| crystal | symmetry | case | theory | remark | result |
|---|---|---|---|---|---|
| MgAs$_{4}$(101) (P4$_{1}$2$_{1}$2) on an AlGa$_{3}$N$_{4}$(010) (Cm) [wurtzite (11-20)] substrate | - | - | ML-r²SCAN+rVV10 with HSE06 band edges | - | valence offset (film less substrate) 1.59 eV |
| NiGaGe | P4/nmm | - | ML-r2SCAN meta-GGA | without LO-TO splitting | top optical phonon 241 cm⁻¹ |
| PbCl$_{2}$(001) (Pnma) on a Si(111) (Fd-3m) substrate, lattice match 2 | - | - | ML-r²SCAN+rVV10 with HSE06 band edges | - | valence offset (film less substrate) -2.95 eV |
| a-Si$_{0.62}$Y$_{0.23}$Ca$_{0.15}$O$_{0.694}$N$_{0.694}$ | - | - | ML-r²SCAN+rVV10 | a learned potential made the glass | density 3.49 g/cm³ |
| Mn$_{2}$IF$_{3}$ | Pc | - | ML-r²SCAN+U and HSE06 | - | electronic permittivity 3.16 |
| ScAl$_{3}$N$_{4}$(010) (Cm) [wurtzite (11-20)] with a BaMoO$_{3}$(111) (Pm-3m) overlayer | - | - | ML-r²SCAN+rVV10 | this method failed a lab check | work of separation 2.21 J/m² |
| MnRhZnGa | I-42m | - | ML-r2SCAN meta-GGA | - | plasma frequency 4.50 eV |
| GaSb$_{0.5625}$As$_{0.4375}$/GaSb$_{0.125}$As$_{0.875}$ heterojunction (substrate: GaAs(110)) | - | - | ML-HSE06 with spin–orbit coupling | this method failed a lab check | hole barrier from the first layer into the second 0.52 eV |
| amorphous SiO$_{2}$/HfO$_{2}$ with a mixed-oxide dipole layer (50% Mg, 50% Te) | - | - | ML-r2SCAN meta-GGA | a learned potential made the glass; this method failed a lab check; the HfO2 is largely crystalline | threshold shift -0.524 V |
| ReBr$_{3}$ | P6$_{3}$/mcm | - | ML-r²SCAN+D3 | - | shear modulus 5.3 GPa |
| TaW$_{6}$Mo | P4/mmm | (101)-oriented surface | ML-r2SCAN meta-GGA | - | surface energy 3.70 J/m² |
| CsAsTeO$_{6}$ | Imma | (011)-oriented surface | ML-r2SCAN meta-GGA | - | ionization potential 4.77 eV |
| Al(111) on In2O3(0001) (corundum structure) | - | - | ML-r²SCAN+rVV10 with HSE06 band edges | - | electron barrier -0.74 eV |
| amorphous Si56Fe44 oxide | - | - | ML-r²SCAN with HSE06's shift | a learned potential made the glass; this method failed a lab check | estimated Tauc gap 4.54 eV |
| Cs3Ba2TaO6 | C2/m | - | ML-HSE06 hybrid DFT | - | estimated band gap 3.91 eV |
| crystalline HfMoC2 on amorphous SiO2 | - | - | ML-r2SCAN meta-GGA | a learned potential made the glass | unrelaxed work of separation 1.02 J/m² |
| Sr(111)/rock salt-type ZrC(110) stack | - | - | ML-r²SCAN+rVV10 | this method failed a lab check | work of separation 2.40 J/m² |
| a-B$_{8}$Se$_{92}$ | - | - | ML-r2SCAN meta-GGA | a learned potential made the glass | static dielectric constant 8.0 |
| BaCa$_{4}$Si$_{2}$N$_{6}$ | C2/c | - | ML-r2SCAN meta-GGA | - | estimated band gap 2.48 eV |
| RuAl(110) (Pm-3m) with a Li$_{2}$S(110) (Fm-3m) overlayer | - | - | ML-r²SCAN+rVV10 | this method failed a lab check | work of separation 1.65 J/m² |
| NdZrSb | I4/mmm | - | ML-r2SCAN meta-GGA | - | shear modulus 40.8 GPa |
| Mg$_{3}$GeO$_{4}$ | Pm-3m | (211)-oriented surface | ML-RPBE | - | adsorption energy of Cl by RPBE -0.92 eV |
| Ta$_{2}$C contact on BAs(001) | - | - | ML-r2SCAN meta-GGA | - | interface energy 1.55 J/m² |
| Ir in Au at 850 K | - | - | ML-r2SCAN meta-GGA | - | free energy of segregation to grain boundaries -0.06 eV |
| Al0.625Ga0.375As0.4375Sb0.5625/In0.4375Al0.125Ga0.4375As on InP(001) | - | - | ML-HSE06 with spin–orbit coupling | this method failed a lab check | electron barrier from the first layer into the second -0.89 eV |
| Ag$_{5}$SbSe$_{4}$ | Cmc2$_{1}$ | Ag-site vacancy | ML-HSE06 hybrid DFT | further charges may be stable | transition level above valence band (0/-1) 0.02 eV |
| BeCS$_{3}$·5H$_{2}$O | P-1 | - | ML-r²SCAN+rVV10 | - | bulk modulus 17.5 GPa |
| a-Ga$_{8}$Ge$_{15}$Si$_{8}$Te$_{53}$Se$_{16}$ | - | - | ML-HSE06 hybrid DFT | a learned potential made the glass | estimated gap without tail states 1.49 eV |
| Nb$_{3}$F$_{8}$ | P2$_{1}$/c | - | ML-r²SCAN+rVV10 and HSE06 | - | electronic permittivity 3.94 |
| Mg$_{3}$Si$_{2}$B$_{6}$RuO$_{18}$ | P-1 | neutral O-site vacancy, O-rich chemical potentials | ML-r²SCAN+U | - | defect formation energy 4.62 eV |
| Ca(OH)F | Pmn2$_{1}$ | (110)-oriented surface, from the bulk band edges | ML-r2SCAN meta-GGA | - | ionization potential 6.21 eV |
| amorphous As23Ga5Si3Se69 | - | - | ML-HSE06 hybrid DFT | a learned potential made the glass | estimated gap without tail states 2.15 eV |